# ML estimates for materials that may not exist (not simulated directly)

| compound | symmetry | theory | effective mass of electrons [m_0] |
|---|---|---|---|
| SrY<sub>5</sub>VW<sub>7</sub>O<sub>32</sub> | P312, trigonal | ML-r²SCAN+U | 13.6 |
| Na<sub>2</sub>AlBO<sub>4</sub> | I-4, tetragonal | ML-r2SCAN | 0.49 |
| Ba<sub>2</sub>IBrF<sub>2</sub> | P4mm, tetragonal | ML-r²SCAN+rVV10 | 0.55 |
| Ba<sub>2</sub>ZnSbP | Pca2<sub>1</sub>, orthorhombic | ML-r²SCAN+rVV10 | 0.60 |
| K2NaAgS2 | Ibam | ML-r²SCAN+rVV10 | 0.32 |
| SrMg<sub>14</sub>CoO<sub>16</sub> | Pmmm, orthorhombic | ML-r²SCAN+U | 18.7 |
| Ba<sub>3</sub>GaTiN<sub>4</sub> | P1, triclinic | ML-r2SCAN | 1.48 |
| Zn2MgMoO6 | P21/c | ML-r2SCAN | 1.46 |
| Mn<sub>5</sub>Sn(PO<sub>4</sub>)<sub>6</sub> | P1, triclinic | ML-r²SCAN+U | 2.65 |
| Lu<sub>4</sub>Ti<sub>6</sub>Sn<sub>5</sub>O<sub>23</sub> | C2/c, monoclinic | ML-r2SCAN | 4.1 |
| KHg<sub>2</sub>YBr<sub>8</sub> | P2/m, monoclinic | ML-r²SCAN+rVV10 | 0.56 |
| Na<sub>4</sub>Li<sub>4</sub>CrO<sub>6</sub> | P2/m, monoclinic | ML-r2SCAN | 12.8 |
| Cs2Ag2SeS | Amm2 | ML-r²SCAN+rVV10 | 0.48 |
| Rb2ScBiS4 | P2/m | ML-r²SCAN+rVV10 | 0.62 |
| HgBe<sub>4</sub>I<sub>10</sub> | P2/m, monoclinic | ML-r2SCAN | 1.15 |
| K<sub>2</sub>PuInAu<sub>2</sub>S<sub>6</sub> | Cm, monoclinic | ML-r²SCAN+rVV10 | 8.8 |